Throughout this document, values are a machine-learned model's estimates of what the named functional would produce, not calculations or measurements. Some random noise has been added.

Q: What is the ML-estimated r2SCAN film-substrate work of separation (including relaxation, with the impurity remaining on the surface where it is more stable) for Mo2C(110) (ζ-Fe2N structure) covered first with an amount of Ti equivalent to 0.91 ML and then with Tl(0001) (remark: not checked against measurements)? A: 2.0 J/m².
The interfacial work of separation (both surfaces relaxed, impurity retained by the one that binds it more strongly) obtained with ML-estimated r2SCAN for Pt(001) on α-cristobalite-type SiO2(101) with 11.4 atoms/nm² of F where the two meet (remark: not checked against measurements) is 0.2 J/m².
The ML-estimated r2SCAN value of the work of separation after relaxation for the Tl(0001)/aluminium diboride-type MgB2(10-11) stack with P impurities at 3.7e14 cm⁻² between the layers (remark: not checked against measurements) is 0.7 J/m2.
Modelling Al-ended 211 MAX-type Ti2AlN(0001) covered first with Mn at an areal density of 14.2 nm^-2 and then with Ag(001) (remark: not checked against measurements) with ML-estimated r2SCAN, one finds that the interfacial work of separation is 2.5 J/m2.
The entry for Sb(0001)/ZnO(10-10) (wurtzite structure) with an amount of Cl equivalent to 1 ML between film and substrate (remark: this method failed a lab check: a work of adhesion's change between two substrates) records the ML-estimated r2SCAN+rVV10 relaxed separation work as about 0.49 J/m2.
For the stepwise interstitial binding energy of a vacant site bordered by two N in substitutional positions in Ge with one vanadium atom in an interstitial position attached (remark: all defects neutral), ML-estimated HSE06 yields 4.2 eV.
What does ML-estimated r2SCAN give for the segregation energy of Sc at an interstitial site at the plane of contact between NiGe and Si(110) (remark: an idealized interface)? -2.47 eV.
Going by ML-estimated HSE06, the binding energy (cost of moving the two defects far apart, all species neutral) for the 1NN complex of Ga substituting for Si with one Cu atom in an interstitial position in SiGe should be about 1.2 eV.
Estimated energy of segregation (dopant at the optimal interface site minus dopant in the semiconductor) for substitutional Mg on the Si site at the junction of Ni2B (relaxed from COD 1511265) and Si(001) (remark: an idealized interface) (ML-estimated r2SCAN): about -2.79 eV.
Next is one Ni atom in an interstitial position in the interfacial region of amorphous In0.8Nb0.2O1.7/Si(001) (remark: an idealized interface; a learned potential made the glass), where ML-estimated r2SCAN puts the segregation energy per dopant atom at about -0.48 eV.
This section concerns a complex of Sr on the Y sublattice and In on the Y sublattice at nearest-neighbour separation in bixbyite Y2O3, whose neutral-state binding energy in ML-estimated HSE06 is about 0.40 eV.
We report the ML-estimated r2SCAN work of separation (relaxed separated slabs minus the joined interface, per unit area, with the impurity on its preferred side) for Ag(111) bonded to C-ended WC(0001) (tungsten carbide structure) with Cl at a dose of 1.2e15 cm^-2 in between (remark: not checked against measurements) as 0.26 J/m².
Result for the interface between Al(111) and B-ended ZrB2(0001) (aluminium diboride structure) containing S at an areal density of 8.2 nm^-2 (remark: not checked against measurements), ML-estimated r2SCAN level, film-substrate work of separation (including relaxation, with the impurity remaining on the surface where it is more stable): about 0.3 J/m².
